Machine-learning estimates for known or invented materials

According to ML-r²SCAN with HSE06 band edges, Hf2Ga3 on β-Ga2O3(001) (remark: this method failed a lab check) has an electron barrier of 0.02 eV. At the ML-r²SCAN with HSE06 band edges level, a Mg2Au/α-Ga2O3(0001) Schottky contact (remark: this method failed a lab check) shows an electron barrier of 0.06 eV. At the ML-r²SCAN with HSE06 band edges level, an Er5Si3/diamond(111) Schottky contact (remark: this method failed a lab check; 4f levels left out) shows an electron barrier of 4.08 eV. At the ML-r²SCAN with HSE06 band edges level, a ScGa2/GaAs(100) Schottky contact (remark: this method failed a lab check) shows an electron barrier of 0.40 eV. According to ML-r²SCAN with HSE06 band edges, a NbPt2/AlGaAs2(001) Schottky contact (remark: this method failed a lab check) has an electron barrier of 0.92 eV. According to ML-r²SCAN with HSE06 band edges, a VIr3/α-Ga2O3(0001) Schottky contact (remark: this method failed a lab check) has an electron barrier of 0.89 eV. At the ML-r²SCAN with HSE06 band edges level, a Hf5Ga3/β-Ga2O3(100) Schottky contact (remark: this method failed a lab check) shows an electron barrier of 0.05 eV. According to ML-r²SCAN with HSE06 band edges, a PtGe2/AlGaN2(0001) Schottky contact (remark: this method failed a lab check) has an electron barrier of 1.95 eV. According to ML-r²SCAN with HSE06 band edges, a Ta2C/β-Ga2O3(010) Schottky contact (remark: this method failed a lab check) has an electron barrier of 0.21 eV. According to ML-r²SCAN with HSE06 band edges, Ni2In on Ge(110) (remark: this method failed a lab check) has an electron barrier of 0.59 eV. According to ML-r²SCAN with HSE06 band edges, ScCu on AlGaN2(000-1) (remark: this method failed a lab check) has an electron barrier of 1.20 eV. According to ML-r²SCAN with HSE06 band edges, a HfN/SiGe(100) Schottky contact (remark: this method failed a lab check) has an electron barrier of 0.78 eV. At the ML-r²SCAN with HSE06 band edges level, a TaAl3/Ge(111) Schottky contact (remark: this method failed a lab check) shows an electron barrier of 0.60 eV. According to ML-r²SCAN with HSE06 band edges, PtIn2 on Ge(111) (remark: this method failed a lab check) has an electron barrier of 0.71 eV. According to ML-r²SCAN with HSE06 band edges, a NiSb2/3C-SiC(110) Schottky contact (remark: this method failed a lab check) has an electron barrier of 0.65 eV. At the ML-r²SCAN with HSE06 band edges level, a NbRh3/InP(100) Schottky contact (remark: this method failed a lab check) shows an electron barrier of 0.43 eV.